Estimated by a model fitted to DFT

Compound	Space group	Case	Method	Remark	Result
monoclinic ZrO2	-	Hf_Zr-Li_i complex	ML-HSE06	shallow levels aren't counted	+1/-1 charge-state transition energy above the VBM 5.06 eV
wurtzite ZnO	P63mc	Sc on Zn's site next to Sn on Zn's site	ML-estimated HSE06	-	pair binding energy (Sc_Zn(+1) + Sn_Zn(+1) → Sc_Zn–Sn_Zn(+2)) -0.45 eV
bixbyite In2O3	Ia-3	nearest-neighbour configuration of substitutional Mo on the In site and one Cd atom in place of a host In atom	ML-HSE06	-	binding energy for E_F pinned at mid-gap 1.36 eV
HfZrO4	Pc	one H atom in an interstitial position immediately neighbouring one Zn atom in place of a host Zr atom, an ordered alloy	ML-predicted HSE06	shallow levels aren't counted	E(-1/-3) − E_VBM 4.45 eV